ML-r2SCAN+rVV10 predicts that Fm-3m Ca(100) on Fm-3m PrMg3(100) (remark: this method failed a lab check) has a work of separation (WoS) of 1.28 J/m².